Estimates for ideal, clean interfaces

We ran estimated r2SCAN+rVV10 on the BAs (111)A (F-43m)/Pb3O4 (110) (Pbam) interface and found that its ideal work of separation (W_sep) is 1.69 J/m².

When the CoPt (101) (P4/mmm)/MgBe2N2 (0001) (P-3m1) interface is calculated with estimated r2SCAN+rVV10 (remark: this method failed a lab check: work of separation), the ideal work of separation (W_sep) is 1.25 J/m².

We ran estimated r2SCAN+rVV10 on the Pd2Si (0001) (P-62m)/SrIn2O4 (100) (Pnma) interface (remark: this method failed a lab check: work of separation) and found that its ideal work of separation (W_sep) is 2.39 J/m².

When the RuB2 (100) (Pmmn)/YSi2 (11-20) (P6/mmm) interface is calculated with estimated r2SCAN+rVV10, the ideal work of separation (W_sep) is 2.4 J/m².

When R-3m RbNdS2(10-11) on C2/m PaOBr3(10-1) is calculated with estimated r2SCAN+rVV10, the ideal work of separation (W_sep) is 0.4 J/m².

When the TiTe2 (0001) (P-3m1)/YNi2 (111) (Fd-3m) interface is calculated with estimated r2SCAN+rVV10, the ideal work of separation (W_sep) is 1.93 J/m².

We ran estimated r2SCAN+rVV10 on the Na (100) (Im-3m)/W (100) (Pm-3n) interface and found that its ideal work of separation (W_sep) is 1.52 J/m².

We ran estimated r2SCAN+rVV10 on Na(110) on Pd2Si(0001) (Fe2P structure) (remark: this method has passed no lab check, and failed one on pairs that react) and found that its separation work is 1.49 J/m².

When Pd(001) on Si-ended V3Si(111) (A15 structure) is calculated with estimated r2SCAN+rVV10 (remark: this method has passed no lab check, and failed one on pairs that react), the separation work is 4.63 J/m².

When Sn (100) deposited on LaInO3 (001) is calculated with estimated r2SCAN+rVV10 (remark: this method failed a lab check: a work of adhesion's change between two substrates), the separation work is 0.9 J/m².

We ran estimated r2SCAN+rVV10 on Fm-3m Rb2Se(110) on Fm-3m LiBr(100) and found that its ideal work of separation (W_sep) is 0.37 J/m².

When the PrPt2 (110) (Fd-3m)/LaAlO3 (01-12) (R-3c) interface is calculated with estimated r2SCAN+rVV10 (remark: this method failed a lab check: work of separation), the ideal work of separation (W_sep) is 2.11 J/m².

We ran estimated r2SCAN+rVV10 on P63/mmc NiSb(10-11) on R-3m Y2C(10-14) and found that its ideal work of separation (W_sep) is 2.82 J/m².

When Fm-3m ThN(100) on Fm-3m CaS(100) is calculated with estimated r2SCAN+rVV10 (remark: this method failed a lab check: work of separation), the ideal work of separation (W_sep) is 0.76 J/m².

When the NbTe2 (20-1) (C2/m)/In2Se3 (10-10) (P6_1) interface is calculated with estimated r2SCAN+rVV10 (remark: this method failed a lab check: work of separation), the ideal work of separation (W_sep) is 0.25 J/m².

We ran estimated r2SCAN+rVV10 on the PtS (112) (P4_2/mmc)/Ca2Ge (001) (Pnma) interface and found that its ideal work of separation (W_sep) is 2.47 J/m².